orthorhombic MnScGe [No. 46] by ML-r2SCAN, from the Fermi surface → ⟨ħω_p⟩ 1.59 eV
monoclinic CuGeAsTe [No. 14] by ML-DFT-r2SCAN → plasma frequency 1.29 eV
hexagonal VCo8Os16W7 [No. 187] by ML-r2SCAN, from the Fermi surface → ⟨ħω_p⟩ 2.94 eV
Ta2TiAl2CoB5 [P63/mmc] by ML-DFT-r2SCAN → plasma frequency 2.94 eV
MgIn3Sn [P21/c] by ML-DFT-r2SCAN → plasma frequency 5.56 eV
Ti15As6C2N [Pbam] by ML-DFT-r2SCAN → plasma frequency 2.00 eV
La2Cu3Si [I4mm] by ML-DFT-r2SCAN → plasma frequency 3.00 eV
orthorhombic Sc8In2Bi [No. 53] by ML-DFT-r2SCAN → plasma frequency 1.61 eV
BaSrPd [Cc] by ML-r2SCAN+rVV10 → plasma frequency 1.61 eV
tetragonal Fe16CoSi14Ge3 [No. 121] by ML-DFT-r2SCAN → plasma frequency 1.89 eV
tetragonal La2Ni4AgP3 [No. 115] by ML-DFT-r2SCAN → plasma frequency 3.24 eV
cubic MgAlFePd [No. 217] by ML-DFT-r2SCAN → plasma frequency 3.17 eV
orthorhombic CoIr2Sc [No. 40] by ML-DFT-r2SCAN → plasma frequency 3.08 eV
rhombohedral Er2Co3Cu [No. 166] by ML-DFT-r2SCAN → plasma frequency 3.27 eV
Y2Ru12Si7 [P-6] by ML-DFT-r2SCAN → plasma frequency 1.92 eV
orthorhombic ScSb2 [No. 64] by ML-r2SCAN+rVV10 → plasma frequency 3.97 eV
Gd3InS [Pnma] by ML-DFT-r2SCAN → unscreened plasma frequency ωp from the r²SCAN functional 1.92 eV
triclinic Ca8AlZn9Cu3Pd [No. 1] by ML-DFT-r2SCAN → plasma frequency 3.36 eV
tetragonal La5Ru2Au [No. 140] by ML-DFT-r2SCAN → plasma frequency 2.34 eV
tetragonal Mn10ZnCuRh12 [No. 139] by ML-DFT-r2SCAN → plasma frequency 3.77 eV
NbV2Mo3W3 [Cc] by ML-DFT-r2SCAN → plasma frequency 6.12 eV
tetragonal HfRu6Mo5 [No. 123] by ML-DFT-r2SCAN → unscreened plasma frequency ωp from the r²SCAN functional 5.52 eV
orthorhombic Ba2Mg4Ga3CuGe4 [No. 25] by ML-DFT-r2SCAN → plasma frequency 3.35 eV
RhAl7 [Fm-3m] by ML-DFT-r2SCAN → plasma frequency 7.08 eV
orthorhombic V3CoRu2 [No. 55] by ML-DFT-r2SCAN → plasma frequency 3.15 eV
triclinic Ca3Y6Mg10Ag6B5 [No. 2] by ML-DFT-r2SCAN → plasma frequency 2.62 eV
monoclinic V7Sn3 [No. 12] by ML-DFT-r2SCAN → plasma frequency 1.37 eV
rhombohedral Sc5AsSe4 [No. 166] by ML-DFT-r2SCAN → plasma frequency 4.40 eV
tetragonal Co3AuGa4 [No. 98] by ML-DFT-r2SCAN → plasma frequency 2.72 eV
Sr2Ni6Sn3 [P-62m] by ML-DFT-r2SCAN → plasma frequency 2.88 eV
orthorhombic Ta12InFe3 [No. 47] by ML-DFT-r2SCAN → plasma frequency 2.56 eV
Ba3Al2 [C2/c] by ML-DFT-r2SCAN → plasma frequency 1.55 eV